Predictions of a model fitted to DFT for materials that may not exist

[ML-DFT (r2SCAN)] YAsP (C2, #5): largest harvesting figure = 0.46 GPa